Task: estimate the ML-r2SCAN+U result for HfAl2O5 [Pc].
Answer: estimated band gap Eg 5.19 eV

Task: estimate the ML-r2SCAN+rVV10 result for Sr2ScInSe5 [Cmc21].
Answer: estimated band gap Eg 1.75 eV